Machine-learning estimates, not calculations

Formula & Case & Theory & Binding energy, neutral complex from neutral partners [eV] \\
\hline
monoclinic HfO2 & fluorine interstitial paired with interstitial lithium & ML-estimated HSE06 & 4.83 \\